Surrogate-model predictions for possibly hypothetical materials:

formula, space group, theory, Young's modulus [GPa]
CaLaSi2, "Cmcm, No. 63", ML-r2SCAN, 108
Ca5Ag3, P63/mcm, ML-r2SCAN, 34.3